Machine-learning estimates, not calculations

S on O's site next to interstitial F in HfO2 (Pca21) was studied in ML-estimated hybrid DFT (HSE06), where its E_bind ((S_O-F_i) (q = -3) formed from S_O (q = -2) + F_i (q = -1), positive means attraction) equals 0.52 eV.
Sn_Al-Na_i in AlN (aluminum nitride) was studied in ML-estimated hybrid DFT (HSE06), where its E_bind (neutral pair from neutral constituents, positive means attraction) equals 2.29 eV.
Ge on Ga's site next to Mn on Ga's site in wurtzite GaN (P63mc) was studied in ML-hybrid DFT (HSE06), where its E_bind ((Ge_Ga-Mn_Ga) (q = +1) formed from Ge_Ga (q = +1) + Mn_Ga (q = 0), positive means attraction) equals 0.09 eV.
Fe_i-Mn_i in Si (silicon) was studied in estimated hybrid DFT (HSE06), where its E_bind (Fermi level at the conduction band minimum, positive means attraction) equals 0.57 eV.